Estimates for ideal, clean interfaces

| crystal | method | remark | result |
|---|---|---|---|
| R-3m KNdTe2(10-14) on 4H SiC(10-10) | ML-predicted r2SCAN+rVV10 | - | work of separation per unit area 1.15 J/m2 |
| Hf3AlN(021) (Cmcm)/TiGa3(112) (I4/mmm) | ML-predicted r2SCAN+rVV10 | - | work of separation per unit area 3.19 J/m2 |
| Cu3VSe4(100) (P-43m)/PtS(101) (P42/mmc) | ML-predicted r2SCAN+rVV10 | - | work of separation per unit area 0.68 J/m2 |
| YSi2(101) (I41/amd)/ZrSi2(010) (Cmcm) | ML-predicted r2SCAN+rVV10 | - | work of separation per unit area 2.69 J/m2 |
| Pmmn Cu3Al(100) on R32 Ni3S2(01-12) | ML-predicted r2SCAN+rVV10 | - | work of separation per unit area 2.43 J/m2 |
| Pd-terminated PdCoO2(0001) with a CuAu(101) overlayer | ML-predicted r2SCAN+rVV10 | this method has passed no lab check, and failed one on pairs that react | interface separation energy 3.7 J/m2 |
| NiSi(210) with an Au(111) overlayer | ML-predicted r2SCAN+rVV10 | this method has passed no lab check, and failed one on pairs that react | interface separation energy 2.55 J/m2 |
| CaF2(111) (Fm-3m)/TiO2(101) (I41/amd) | ML-predicted r2SCAN+rVV10 | - | work of separation per unit area 0.72 J/m2 |
| RuSb2(110) (Pnnm)/K3AuO(110) (Pm-3m) | ML-predicted r2SCAN+rVV10 | - | work of separation per unit area 0.81 J/m2 |
| V3Sb(110) (Pm-3n)/ZnWO4(010) (P2/c) | ML-predicted r2SCAN+rVV10 | this method failed a lab check: work of separation | work of separation per unit area 2.42 J/m2 |
| NiSi2(110) (Fm-3m)/PbTe(100) (Fm-3m) | ML-predicted r2SCAN+rVV10 | this method failed a lab check: work of separation | work of separation per unit area 0.73 J/m2 |
| Pt(111) (Fm-3m)/ZrB2(11-20) (P6/mmm) | ML-predicted r2SCAN+rVV10 | - | work of separation per unit area 5.25 J/m2 |
| F-43m TiNiSn(110) on P-43m Cu3TaTe4(110) | ML-predicted r2SCAN+rVV10 | - | work of separation per unit area 1.31 J/m2 |
| AuZn(111) (Pm-3m)/Cu3PSe4(010) (Pmn21) | ML-predicted r2SCAN+rVV10 | this method failed a lab check: work of separation | work of separation per unit area 1.04 J/m2 |
| SrSnO3(010) (Pnma)/PbS(100) (Fm-3m) | ML-predicted r2SCAN+rVV10 | - | work of separation per unit area 1.8 J/m2 |
| Ru2Si(010) (Pnma)/TaN(11-20) (P-62m) | ML-predicted r2SCAN+rVV10 | - | work of separation per unit area 2.99 J/m2 |